Estimates, from a fitted model

Table. ML-estimated lattice constant a [ångströms].
Zr8Rh [I4/mmm] is 8.90
O3PV [P-3c1] is 7.06
La3Co4Sn12.07In0.93 [Pm-3n] is 9.62
Si2Mo2Ru3 [R3m] is 7.38
Ti2CF2 MXene is 3.421
PbNdSO [P4/nmm] is 4.043
Zn2SnSe4 [I-42m] is 5.696
Sr2MnNi2(SeO)2 [I4/mmm] is 3.967
Ti2MnB2 [P4/mbm] is 5.768
AgCaZn2F7 [Fd-3m] is 7.87
CeGa2NPd2 [I4/mmm] is 4.565
Zn0.4Co0.6S [P63mc] is 3.818
Ba3AlO [Pm-3m] is 5.435
V5GeP2 [I4/mcm] is 8.02
Mg0.2Ni0.2Co0.2Cu0.2Cd0.2O0.5S0.5 [Fm-3m] is 5.021
MnNi1.12Cu0.88Sb [F-43m] is 6.40